Estimated by a model fitted to DFT

With ML-estimated HSE06, we obtain for substitutional Mo on the Hf site and W substituting for Hf on neighbouring sites in m-HfO2 a binding energy associated with Mo_Hf(+1) + W_Hf(+2) → Mo_Hf–W_Hf(+3) of -0.27 eV. Calculations on an In atom occupying a C site paired with substitutional Sn on the Si sublattice in beta-SiC with ML-predicted HSE06 (remark: shallow levels aren't counted) yield a (+2/+1) level measured from the valence band maximum of 0.34 eV.